# Values estimated by a neural network (not first-principles results)

an ML model of a dielectric-dependent hybrid + spin-orbit coupling run on Ca₀.₅Sr₀.₅SnO₃/BaTi₀.₅Sn₀.₅O₃ heterojunction grown on PbSn₀.₅Ti₀.₅O₃(001) (remark: this method failed a lab check) finished: CBO (BaSn₀.₅Ti₀.₅O₃ relative to Sr₀.₅Ca₀.₅SnO₃) = 0.7 eV
ML-r2SCAN+rVV10 run on Y₇C₂Bi₃ [Cmmm, No. 65] finished: rigidity modulus = 41 GPa
ML-r2SCAN+rVV10 run on orthorhombic Nb₂B₃ (010) on tetragonal BaTiO₃ (110) (remark: this method failed a lab check) finished: work per unit area to separate the interface into two free surfaces = 2.1 J/m2
ML-r²SCAN run on V3Zr on amorphous Al2O3 with 4.5 O/nm² between them (remark: a learned potential made the glass) finished: W_sep (unrelaxed) = 2.7 J/m2